- Na2BiSbS4 (P-1): ML-r2SCAN+rVV10 (remark: without LO-TO splitting) maximum zone-center phonon frequency (no LO-TO splitting) 291 cm^-1
- BiIn2O3F3 (P21/c): ML-DFT-r2SCAN shear modulus μ 40 GPa
- Cu6Bi3IrRh6 (P4/mmm): ML-DFT-r2SCAN plasma frequency 3.6 eV
- Sc3CuGe3 (C2/m): ML-DFT-r2SCAN predicted band gap 0.0 eV
- Mg2Cu/ZnSe(001): ML-DFT-r2SCAN interface energy -0.4 J m⁻²
- Al0.4375Ga0.5625As0.4375P0.5625/Si0.875Ge0.125 on Ge(110): ML-HSE06 with spin–orbit coupling (remark: this method failed a lab check) Ev(Al0.4375Ga0.5625As0.4375P0.5625) - Ev(Si0.875Ge0.125) -0.4 eV
- ZnCu2Ag18Rh5Au10 (Immm): ML-DFT-r2SCAN incompressibility 137 GPa
- SrSnO3 (C2/m), (111) surface: ML-DFT-r2SCAN ionization energy 5.5 eV
- Mn4NiGe3Os4 (R-3m): ML-DFT-r2SCAN predicted band gap 0.0 eV
- Rb2HfGeO5 (Cmcm): ML-DFT-HSE06 electronic dielectric constant 3.1
- In0.1875Ga0.8125As0.3125P0.6875/GaAs, pseudomorphic on Al0.125Ga0.875P(001): ML-HSE06 with spin–orbit coupling (remark: this method failed a lab check) Ev(In0.1875Ga0.8125As0.3125P0.6875) - Ev(GaAs) -0.4 eV
- a-Ge8Sb29Te12Se51 (at.%): ML-r2SCAN+D3 (remark: a learned potential made the glass) predicted bandgap energy with band tails omitted 1.5 eV